Surrogate-model predictions

## α-SnO (#129), Cr_i-Al_Sn
ML-predicted HSE06 hybrid DFT results
remark: shallow levels aren't counted
(2+/1+) CTL above the VBM: 0.29 eV

## cassiterite (SnO2), Li_i-Ti_Sn
estimated HSE06 hybrid DFT results
binding energy Eb (neutral defects, positive means attraction): 0.2 eV

## zincblende BAs (#216), diffusion of interstitial La, q = +3
ML-predicted HSE06 hybrid DFT results
migration barrier: 2.38 eV

## wurtzite ZnO (P63mc), Mo on Zn's site next to Mo on Zn's site
ML-estimated HSE06 hybrid DFT results
binding energy Eb (Mo_Zn²⁺ + Mo_Zn²⁺ ⇌ (Mo_Zn-Mo_Zn)⁴⁺, positive means attraction): -1.69 eV

## CuAu-type InGaAs2, Zr_In-As_Ga, alloy in an ordered configuration
surrogate HSE06 hybrid DFT results
binding energy Eb (Fermi energy at mid-gap, positive means attraction): -0.12 eV

## zinc-blende CdTe (F-43m), W on Cd's site next to a vacancy of Cd
surrogate HSE06 hybrid DFT results
binding energy Eb (W_Cd²⁺ + V_Cd²⁻ ⇌ (W_Cd-V_Cd)⁰, positive means attraction): 1.13 eV

## tetragonal GeO2, Fe_i-V_Ge
ML-predicted HSE06 hybrid DFT results
binding energy Eb (Fermi energy at mid-gap, positive means attraction): 5.7 eV

## 2H-MoS2 (#194), V_Mo-Lu_Mo
ML-HSE06 hybrid DFT results
binding energy Eb (neutral defects, positive means attraction): 1.19 eV

## monoclinic HfO2 (P21/c), interstitial Cu next to interstitial H
ML-predicted HSE06 hybrid DFT results
remark: shallow levels aren't counted
(0/2−) CTL above the VBM: 5.2 eV

## θ-Al2O3, Se_O-Li_Al
ML-HSE06 hybrid DFT results
binding energy Eb (Li_Al²⁻ + Se_O⁰ ⇌ (Li_Al-Se_O)²⁻, positive means attraction): 0.49 eV

## orthorhombic Si2N2O (#36), diffusion of N-site C via N vacancies, q = 0
ML-estimated r2SCAN meta-GGA results
migration barrier: 4.6 eV

## Ge-I, Te_Ge-As_Ge
estimated HSE06 hybrid DFT results
remark: shallow levels aren't counted
(3+/2+) CTL above the VBM: 0.14 eV